Mn7EuNa7O20 [Fm-3m, no. 225] | ML-r²SCAN | maximum magnetic moment on an individual atom: 4.6 μB